formula  symmetry  functional  predicted band gap [eV]
SrZn4O5  Pnna  ML-r²SCAN  1.65
Cu2Ru3Sb  P-3m1  ML-r²SCAN  0.00
Cs3HS2O8  C2/m  ML-r²SCAN  6.14
Sr3CdTi2O8  Fmm2  ML-r²SCAN  2.54
CaAs4S11  C2  ML-r²SCAN  2.02
Hf3Si  P3m1  ML-r²SCAN  0.00
Sr2ZnSe3  Imm2  ML-r²SCAN  1.80
Cd4Be3Si3O12S  P2_1/c  ML-r2SCANh  4.18
La3NiAl  P42/mnm  ML-r²SCAN  0.00
Na2InVF8  Cmmm  ML-r2SCAN+U  1.99
YAsO3  Pna21  ML-r2SCAN+rVV10  3.76
Mg3VMn8  P1  ML-r²SCAN  0.00